Learned estimates of DFT results for possibly hypothetical materials (not first-principles results):

At the ML-HSE06 level, amorphous Y2O3-Al2O3-SiO2 (molar ratio 39:30.5:30.5) (remark: a learned potential made the glass) shows an estimated band gap including tail states of 5.4 eV.

At the ML-r2SCAN+D3 level, amorphous Se59Ge18Ga17Sb6 (remark: a learned potential made the glass) shows an estimated E_gap (excl. tail states) of 1.7 eV.

According to ML-r2SCAN, amorphous SiO2-Sc2O3-Ta2O5 (molar ratio 73.4:24.7:1.9) (remark: a learned potential made the glass) has an estimated band gap including tail states of 4.3 eV.

According to ML-r2SCAN, amorphous Ta2O5-Al2O3-SiO2 (molar ratio 36.3:25:38.7) (remark: a learned potential made the glass) has an estimated band gap including tail states of 3.7 eV.

At the ML-r2SCAN+D3 level, amorphous Te77Sb23 (remark: a learned potential made the glass) shows an estimated E_gap (excl. tail states) of 0.9 eV.

According to ML-r2SCAN, amorphous Si0.48Y0.36Ta0.16O1.68N0.15 (remark: a learned potential made the glass) has an estimated band gap including tail states of 3.6 eV.

At the ML-HSE06 level, amorphous Si32Se61Te7 (remark: a learned potential made the glass) shows an estimated E_gap (excl. tail states) of 2.8 eV.

According to ML-HSE06, amorphous Si0.77Mg0.23O1.31N0.31 (remark: a learned potential made the glass) has an estimated band gap including tail states of 4.7 eV.

At the ML-r2SCAN+D3 level, amorphous S64As25Se11 (remark: a learned potential made the glass) shows an estimated E_gap (excl. tail states) of 2.0 eV.

According to ML-r2SCAN+D3, amorphous As41S31Se25Sb3 (remark: a learned potential made the glass) has an estimated E_gap (excl. tail states) of 1.8 eV.

According to ML-HSE06, amorphous Si68Al32 oxynitride with 35% N (remark: a learned potential made the glass) has an estimated band gap including tail states of 4.6 eV.

According to ML-HSE06, amorphous Se55Si24As21 (remark: a learned potential made the glass) has an estimated E_gap (excl. tail states) of 2.6 eV.

According to ML-r2SCAN+D3, amorphous Ge29Si6Sb8S47Se10 (remark: a learned potential made the glass) has an estimated E_gap (excl. tail states) of 1.9 eV.

According to ML-r2SCAN, amorphous Ta45Sr31Al20As4 oxide (remark: a learned potential made the glass) has an estimated band gap including tail states of 4.0 eV.

According to ML-HSE06, amorphous Sb70Y24La6 oxide (remark: a learned potential made the glass) has an estimated band gap including tail states of 3.9 eV.

According to ML-HSE06, amorphous Y93Al7 oxide (remark: a learned potential made the glass) has an estimated band gap including tail states of 4.8 eV.